Machine-learning estimates, not calculations

cubic silicon carbide [#216], migration of the Sn$_\text{C}$–V$_\text{C}$ pair, 3C, 2+ charge state
functional: estimated r²SCAN
migration barrier: 7.37 eV

β-gallium oxide, N interstitial defect neighboring a Sc substitutional on Ga
functional: ML-HSE
remark: shallow levels aren't counted
charge-state transition level (0/+) referenced to the VBM: 2.29 eV

monoclinic hafnium oxide [#14], N substitutional on O neighboring a B substitutional on Hf
functional: estimated HSE
pair binding energy ((B$_\text{Hf}$-N$_\text{O}$)′′′ formed from B$_\text{Hf}$′′ + N$_\text{O}$′, positive means attraction): -0.26 eV

α-alumina, Cu interstitial defect neighboring a Cl substitutional on O
functional: ML-estimated HSE
remark: shallow levels aren't counted
charge-state transition level (2+/3+) referenced to the VBM: 2.29 eV

bixbyite In2O3 [Ia-3], vacancy of In next to interstitial Cu
functional: surrogate HSE
pair binding energy ((V$_\text{In}$-Cu$_\text{i}$)′ formed from V$_\text{In}$′′ + Cu$_\text{i}^{•}$, positive means attraction): 3.88 eV

indium phosphide, S substitutional on P neighboring a Ca substitutional on In
functional: surrogate HSE
pair binding energy (E$_F$ at midgap, positive means attraction): 0.64 eV

hexagonal beryllium oxide [#186], Pt diffusing interstitially, wurtzite, 1+ charge state
functional: ML-estimated r²SCAN
migration barrier: 1.27 eV

gallium nitride, Hf substitutional on Ga neighboring a Ge substitutional on Ga
functional: ML-HSE
pair binding energy (E$_F$ at the VBM, positive means attraction): -0.44 eV

alpha-quartz SiO2 [P3221], Cu on Si's site next to S on O's site
functional: ML-HSE
remark: shallow levels aren't counted
charge-state transition level (−/+) under the CBM: 5.35 eV

beta-silicon nitride, Y substitutional on Si neighboring a Li substitutional on Si
functional: ML-predicted HSE
pair binding energy ((Li$_\text{Si}$-Y$_\text{Si}$)′ formed from Li$_\text{Si}^{×}$ + Y$_\text{Si}$′, positive means attraction): 1.47 eV

m-zirconia, Mn interstitial defect neighboring a K interstitial defect
functional: ML-estimated HSE
pair binding energy ((K$_\text{i}$-Mn$_\text{i}$)$^{•••}$ formed from K$_\text{i}^{•}$ + Mn$_\text{i}^{••}$, positive means attraction): -0.22 eV

wurtzite AlN [P63mc], O on N's site next to Sr on Al's site
functional: ML-estimated HSE
pair binding energy (E$_F$ at the VBM, positive means attraction): 0.43 eV

magnesium oxide, Fe interstitial defect neighboring a Nb substitutional on Mg
functional: ML-predicted HSE
pair binding energy ((Nb$_\text{Mg}$-Fe$_\text{i}$)$^{•••••}$ formed from Nb$_\text{Mg}^{•••}$ + Fe$_\text{i}^{••}$, positive means attraction): -2.16 eV

diamond-cubic Ge [Fd-3m], Te on Ge's site next to interstitial N
functional: ML-estimated HSE
pair binding energy (E$_F$ at the VBM, positive means attraction): 0.28 eV

trigonal germanium dioxide [#152], Sb diffusing interstitially, α-quartz, 1- charge state
functional: surrogate HSE
migration barrier: 1.11 eV

zinc oxide, Zn self-interstitial neighboring a Ge substitutional on Zn
functional: surrogate HSE
pair binding energy (neutral pair from neutral constituents, positive means attraction): 1.02 eV

Mo [Im-3m], Zn migration by the vacancy mechanism, bcc, on Mo's site, paired with a vacancy of Mo
functional: ML-predicted r²SCAN
migration barrier: 1.51 eV

monoclinic IGZO [#10], Cr interstitial defect neighboring a W substitutional on In, an ordered alloy
functional: surrogate HSE
pair binding energy ((W$_\text{In}$-Cr$_\text{i}$)$^{••}$ formed from W$_\text{In}^{•}$ + Cr$_\text{i}^{•}$, positive means attraction): 0.42 eV